These calculated values have been blurred a little, so none is exact.

Evaluating the ΔE_v (WO3 relative to BiGaO3) for P4/nmm WO3(001) on Pcca BiGaO3(001) with approximate r²SCAN+rVV10 with HSE06 band edges gives -1.27 eV.
For a V_O-Al_Y pair in C-type Y2O3, the pairing energy for E_F at the CBM (energy released on pairing) at the approximate DFT-HSE06 level of theory is about 0.40 eV.
The approximate DFT-HSE06 value of the pairing energy for neutral defects (energy released on pairing) for a Zr_Hf-Ti_Hf pair in ferroelectric orthorhombic HfO2 is about 0.14 eV.
In the case of a La_Sr-F_O pair in tetragonal SrTiO3 (No. 140) (remark: sensitive to the host's soft mode; the perfect host can distort, which the reference lacks), the lowest calculated energy vs. the NN pair (charge +2, separation 4.79 Å) from approximate DFT-r2SCAN is 0.14 eV.
If approximate r²SCAN with HSE06 band edges is used for Si(100) contacted by Pt2Si, with interfacial Er (remark: this method failed its lab check; 4f levels left out), the resulting barrier height Φ_Bn is about 0.4 eV.
This section concerns a Si_In-Si_In pair in InP, whose lowest calculated energy vs. the NN pair (charge +2, separation 5.91 Å) in approximate DFT-r2SCAN is about -0.3 eV.
For reference, the approximate r²SCAN with HSE06 band edges barrier height Φ_Bp for 4H-SiC(000-1) contacted by La (remark: this method failed its lab check) is about 0.86 eV.
Next is the V_C defect in cubic diamond (C), where approximate DFT-r2SCAN puts the trap level E_t − E_v (+/2+) at -0.2 eV.
Checked the approximate DFT-r2SCAN activation energy for diffusion (E_a) for vacancy-mediated Mn diffusion on the Au sublattice in Au and got 1.63 eV.
